# Predictions of a model fitted to DFT for known or invented materials

Formula, Space group, Theory, B0 [GPa]
LaNb3ZnPbO11, "C2/m, #12", ML-DFT (r2SCAN), 142